Formula  Symmetry  Method  Valence-band spin-splitting strength αv [eV Å]
CsTl3Br4  Cmmm  ML-r2SCAN with spin–orbit coupling  0.0000